Machine-learning estimates, not calculations

beta-Ga2O3 [No. 12], Mo–Zn complex (Mo(Ga)–Zn(Ga)) by ML-estimated HSE06 hybrid DFT (remark: shallow levels aren't counted) -> (+/0) defect level above the top of the valence band 2.48 eV
zinc-blende GaP [F-43m], I on P's site next to Ta on Ga's site by ML-estimated HSE06 hybrid DFT -> binding energy Eb (I(P)[2+] + Ta(Ga)[0] ⇌ (I(P)-Ta(Ga))[2+], isolated defects minus complex) 0.59 eV
β-SiC, Al–N complex (Al(Si)–N(i)) by ML-HSE06 hybrid DFT -> binding energy Eb (Al(Si)[−] + N(i)[0] ⇌ (Al(Si)-N(i))[−], isolated defects minus complex) 0.3 eV
2H-AlN, Na–W complex (Na(Al)–W(Al)) by ML-predicted HSE06 hybrid DFT -> binding energy Eb (Na(Al)[2−] + W(Al)[2+] ⇌ (Na(Al)-W(Al))[0], isolated defects minus complex) 2.18 eV